Surrogate-model predictions

tetragonal SrTiO3 in I4/mcm, Al_Ti-Ge_Ti pair; ML-predicted HSE06; neutral binding energy: 0 eV
α-SnO in P4/nmm, nearest-neighbor pair of an extra, interstitial chromium atom and an In_Sn substitution; estimated HSE06; complex binding energy for total charge +1: 0.74 eV
silicon, nearest-neighbor pair of a Ca atom occupying a Si site and a Be_Si substitution; ML-HSE06; association energy for Be_Si(-2) + Ca_Si(+1) + 2 h⁺ → Be_Si–Ca_Si(+1): 2.05 eV
Hf0.5Zr0.5O2 in hafnia's polar orthorhombic form, with Hf and Zr in alternate (001) planes, nearest-neighbour configuration of one O atom in an interstitial position and a single B atom replacing Zr; surrogate HSE06; binding energy in the neutral charge state: 1.28 eV
polar orthorhombic HfO2 in Pca21, scandium substituting for hafnium paired with tin at a hafnium site; ML-estimated HSE06; binding energy with pair and constituents neutral: 0.08 eV
bixbyite In2O3 in Ia-3, Mo_In-Cl_i pair; ML-estimated HSE06; defect-pair binding energy for Mo_In(+1) + Cl_i(+1) + e⁻ → Mo_In–Cl_i(+1): 0.12 eV
wurtzite AlN, Be on the Al sublattice adjacent to a single Sc atom replacing Al; ML-predicted HSE06; binding energy (attraction positive) for Be_Al(-1) + Sc_Al(0) → Be_Al–Sc_Al(-1): 0.1 eV
bixbyite Y2O3, P-on-O substitution immediately neighbouring F substituting for O; estimated HSE06; fixed-charge binding energy for F_O(+1) + P_O(+3) → F_O–P_O(+4): -0.44 eV
α-quartz SiO2, extra, interstitial lithium atom beside tellurium at an oxygen site; estimated HSE06; binding energy (positive if they attract) (Fermi level at the conduction band's bottom): 1.42 eV
wurtzite GaN, I substituting for N adjacent to the Be_i defect; ML-predicted HSE06; neutral binding energy: 0.59 eV
4H-SiC, B on C's site next to interstitial Li; estimated HSE06; neutral complex dissociation energy: 3.57 eV
monoclinic ZrO2, Te occupying one O site with a single Mg atom replacing Zr as its nearest neighbour; ML-HSE06; energy gain upon Mg_Zr(0) + Te_O(+4) → Mg_Zr–Te_O(+4): 3.72 eV
tungstenite (WS2) in P63/mmc, Fe_W-V_W complex; estimated HSE06; binding energy at E_F = mid-gap: 0.39 eV
zinc-blende GaSb in F-43m, nearest-neighbor pair of a rhenium atom occupying a gallium site and boron replacing a gallium atom; ML-estimated HSE06; binding energy for all-neutral constituents: 0.04 eV
α-Al2O3, pair made of Si substituting for Al and vanadium at an interstitial site; ML-predicted HSE06; pairing energy (EF = Ev + Eg/2, positive if bound): -0.27 eV
h-BN in P63/mmc, first-neighbour pair formed by In on the B sublattice and the Se_N substitutional defect; ML-HSE06; binding energy (positive if they attract) (In_B(-1) + Se_N(0) → In_B–Se_N(-1)): 3.18 eV